None of the values below was calculated or measured; each is a machine-learned estimate of what the named method would yield. Some random noise has been added.

According to surrogate r2SCAN, the segregation energy (final minus initial energy as the dopant leaves the semiconductor interior for the best interface site) for substitutional indium on the Si site in the interfacial region of HfMo₂/Si (100) (remark: an idealized interface) equals -1.8 eV.
The surrogate r2SCAN prediction for the best-site segregation energy (interface minus semiconductor interior) of the H_i defect at the boundary between Si (111) and a film of HfIr₃ (remark: an idealized interface) is -1.5 eV.
Modelling one boron atom in place of a host Si atom where Pt₂Ge (Fe2P type) meets Si (111) (remark: an idealized interface) with surrogate r2SCAN, one finds that the segregation energy (dopant energy at the best interface site minus that inside the semiconductor) is 0.2 eV.
Surrogate r2SCAN | platinum at an interstitial site at the interface between TaN (rock salt) and Ge (100) (remark: an idealized interface) | segregation energy per atom (most stable interface position minus a position inside the semiconductor) | about -2.5 eV
According to surrogate r2SCAN, the segregation energy (final minus initial energy as the dopant leaves the semiconductor interior for the best interface site) for phosphorus on the Si sublattice in the interfacial region of Os/Si (110) (remark: an idealized interface) equals about -0.8 eV.
Applied to the hydrogen interstitial in the interfacial region of a-ScTaO₄/Si (100) (remark: an idealized interface; a learned potential made the glass), surrogate r2SCAN gives the energy of segregation (dopant at the optimal interface site minus dopant in the semiconductor) as about -0.81 eV.
For the interface segregation energy (referenced to the dopant inside the semiconductor, negative if the best interface site attracts it) of one tantalum atom in an interstitial position at the interface that Si (111) forms with TiCu₂Al (remark: an idealized interface), surrogate r2SCAN yields about -3.0 eV.
The predicted minimum segregation energy (interface minus semiconductor interior, at the most favourable site) for bismuth on the Si sublattice at the junction of a-SiO₁.₂₂N₀.₅₂ and SiGe (100) (remark: an idealized interface; a learned potential made the glass), using surrogate r2SCAN, is about -1.0 eV.
The surrogate r2SCAN value of the best-site segregation energy for the a-SnO₂/Si (100) interface with a substitutional boron atom (remark: an idealized interface; a learned potential made the glass) is -0.86 eV.
Modelling a single phosphorus atom replacing Si sitting between the Ni₂Ga₃ film and the Si (100) surface (remark: an idealized interface) with surrogate r2SCAN, one finds that the dopant segregation energy (positive if the dopant prefers the semiconductor interior to every interface site) is -0.81 eV.
For reference, the surrogate r2SCAN interfacial dopant segregation energy for the tantalum interstitial at the interface that Si (111) forms with Mo₃Ga (remark: an idealized interface) is -2.9 eV.
The surrogate r2SCAN prediction for the minimum segregation energy (interface minus semiconductor interior, at the most favourable site) of the YGa₆/SiGe (100) interface with the Ag_i defect (remark: an idealized interface) is about -1.7 eV.
The surrogate r2SCAN result for the dopant segregation energy (positive if the dopant prefers the semiconductor interior to every interface site) of zinc on a host lattice site at the interface between Mo and Si (100) (remark: an idealized interface) is -2.0 eV.
Within surrogate r2SCAN, the segregation energy for gallium occupying one Ge site at the boundary between Ge (100) and a film of VRh (remark: an idealized interface) comes to about -0.5 eV.
With exchange and correlation described by surrogate r2SCAN, the energy of segregation (dopant at the optimal interface site minus dopant in the semiconductor) for the a-Y₂Zr₂O₇/Si₃Ge (001) interface with the Mn_i defect (remark: an idealized interface; a learned potential made the glass) is -0.2 eV.
The surrogate r2SCAN segregation energy (dopant energy at the best interface site minus that inside the semiconductor) for phosphorus at a site normally held by Si at an interface site in the WNi₄/Si (111) stack (remark: an idealized interface) is about -0.98 eV.
The value we adopt for the surrogate r2SCAN interfacial dopant segregation energy of an interstitial chromium atom where Gd meets SiGe (100) (remark: an idealized interface) is about -3.7 eV.
Within the surrogate r2SCAN approximation, the bulk-to-interface segregation energy for phosphorus at a site normally held by Si at the interface that SiGe (110) forms with Ta (remark: an idealized interface) takes the value -1.04 eV.
